SrGa₂SiS₆ in C2/c, no. 15 | ML-r²SCAN+rVV10 | estimated E_g: 2.70 eV
amorphous Al83Hf17 oxynitride with 61% N | ML-r²SCAN (remark: a learned potential made the glass) | ε(0): 12.2
C₂₂H₁₆I₂O₈ in P-1, no. 2 | ML-r²SCAN+rVV10 | average electron effective mass: 5.4 m0
La7GaO12 in C2/m, (20-1) surface, from the bulk band edges | ML-HSE | ionization potential: 6.20 eV
SrAg₂BiF₈ in P-1, no. 2 | ML-r²SCAN | formation energy: -2.42 eV atom⁻¹
CaMgSi (calcium magnesium silicide) in Pnma, no. 62, Li-for-Mg substitution | ML-DD-RSH-CAM (remark: further charges may be stable) | acceptor level (1−/0) above E_v: 0.00 eV
FeAs₄ in P2₁/c, no. 14, As-site vacancy | ML-HSE (remark: further charges may be stable) | acceptor level (1−/0) above E_v: 0.76 eV
Nb₃Os/Si(100) interface | ML-r²SCAN with HSE06 band edges (remark: this method failed a lab check) | n-type barrier height: 0.36 eV
melt-quenched amorphous Ni-Fe-Ta-P (33 at.% Fe, 19 at.% Ta and 13 at.% P, balance Ni) | ML-r²SCAN (remark: a learned potential made the glass) | ΔE_form: -0.17 eV atom⁻¹
glassy Te-Al-Se-In (33 at.% Al, 25 at.% Se and 8 at.% In, balance Te) | ML-r²SCAN+rVV10 (remark: a learned potential made the glass) | modulus of elasticity: 31.8 GPa
Gd2Ti3O9 in Pc, (010) surface | ML-r²SCAN | ionization potential: 6.55 eV
bilayer CrPSe₃ | ML-r²SCAN+rVV10 (remark: this method failed a lab check) | work of separation W_sep: 0.287 J/m2
SrLaAgTe₃ in C2/m, no. 12 | ML-HSE | estimated E_g: 1.22 eV
Cd0.25Mg0.75S0.875Se0.125/Zn0.0625Mg0.9375S on GaAs(110) | ML-HSE06 + spin-orbit coupling (remark: this method failed a lab check) | valence-band offset (Cd₀.₂₅Mg₀.₇₅S₀.₈₇₅Se₀.₁₂₅ minus Zn₀.₀₆₂₅Mg₀.₉₃₇₅S): 0.43 eV
TiSi₄Au in Cmme, no. 67 | ML-r²SCAN | plasma frequency: 3.52 eV
melt-quenched amorphous Co-B-Cu-Si (15 at.% B, 8 at.% Cu and 7 at.% Si, balance Co) | ML-r²SCAN (remark: a learned potential made the glass; the modulus is about 15% above a fully relaxed glass's) | modulus of elasticity: 165 GPa
(101)-oriented Zr₄RhN₂ surface in I4/mmm, no. 139 | ML-RPBE | RPBE ΔE_ads(*H): -0.95 eV
Np₃Bi₂Sb₃Se₁₀ in P2₁2₁2, no. 18, Mg-for-Sb substitution | ML-r²SCAN with HSE06 band edges (remark: further charges may be stable) | donor level (0/1+) above E_v: 0.23 eV
sodium in silver at 700 K | ML-r²SCAN | ΔG_seg at grain boundaries: -0.24 eV
WF₅ (tungsten pentafluoride) in C2/c, no. 15 | ML-HSE | estimated E_g: 1.89 eV
monolayer MoSi2N4 on Mo(111) | ML-r²SCAN+rVV10 with HSE06 band edges (remark: this method failed a lab check) | n-type barrier height: -0.05 eV
a-Ti₀.₈Cu₀.₂O₁.₈ on GaN | ML-r²SCAN with hybrid band edges (remark: a learned potential made the glass; this method failed a lab check) | conduction-band offset (Ti₀.₈Cu₀.₂O₁.₈ minus GaN): 0.66 eV
LaCuSeS in P2₁/c, no. 14, T = 300 K | ML-r²SCAN | k_L (no isotope scattering): 1.56 W m⁻¹ K⁻¹
Rb₂EuBr₄ in Pbam, no. 55 | ML-r²SCAN+rVV10 | average electron effective mass: 0.42 m0